Estimated by a model fitted to DFT

With ML-predicted hybrid DFT (HSE06), we obtain for a complex of phosphorus replacing aluminum and sodium replacing lanthanum in rhombohedral lanthanum aluminate (R3̄c, rhombohedral) (remark: shallow levels aren't counted) a transition level above valence band (0/-2) of 4.69 eV.